Cr2K2S8Sr [R-3m, #166], (0001)-oriented surface, from the bulk band edges | ML-DFT-HSE06 | E_vac − E_VBM 4.70 eV
Li2Ca2TeO6 [C2/m], (001) surface, from the bulk band edges | ML-DFT-r2SCAN | E_vac − E_VBM 4.92 eV
Ho3CuSnS7 [P63], (10-10) surface, from the bulk band edges | ML-DFT-HSE06 (remark: 4f levels left out) | E_vac − E_VBM 6.33 eV
AgZn2BO4 [Pmn21], (110) surface, from the bulk band edges | ML-DFT-HSE06 | E_vac − E_VBM 6.52 eV
AsS2Th [P212121, #19], (100)-oriented surface, from the bulk band edges | ML-DFT-r2SCAN | E_vac − E_VBM 5.04 eV
O6SiSn2 [P4222, #93], (100)-oriented surface, from the bulk band edges | ML-DFT-r2SCAN | E_vac − E_VBM 8.34 eV
F7TaTi [I4/mmm, #139], (100)-oriented surface, from the bulk band edges | ML-DFT-HSE06 | E_vac − E_VBM 5.64 eV
C11H18N2O3S2 [P-1, #2], (112)-oriented surface, from the bulk band edges | ML-DFT-HSE06 | E_vac − E_VBM 6.25 eV
Se3TiV [R-3, #148], (11-20)-oriented surface, from the bulk band edges | ML-DFT-r2SCAN | E_vac − E_VBM 5.27 eV
gallium(III) telluride [Cc, #9], (111)-oriented surface, from the bulk band edges | ML-r2SCAN+rVV10 | E_vac − E_VBM 5.10 eV
SnMo2O8 [P2/m], (100) surface, from the bulk band edges | ML-r2SCAN+rVV10 | E_vac − E_VBM 9.16 eV
Dy2Zr2O7 [Fd-3m], (331) surface, from the bulk band edges | ML-DFT-HSE06 (remark: 4f levels left out) | E_vac − E_VBM 6.32 eV
AgAs2NaSe4 [Pc, #7], (010)-oriented surface, from the bulk band edges | ML-DFT-r2SCAN | E_vac − E_VBM 5.29 eV
CuTiTeO5 [P-1], (11-2) surface, from the bulk band edges | ML-DFT-HSE06 | E_vac − E_VBM 7.39 eV
wurtzite-stannite Cu2MgS4Si, (120)-oriented surface, from the bulk band edges | ML-DFT-HSE06 | E_vac − E_VBM 5.70 eV
InSe10Te3Tl3 [I-4, #82], (100)-oriented surface, from the bulk band edges | ML-r2SCAN+rVV10 | E_vac − E_VBM 5.38 eV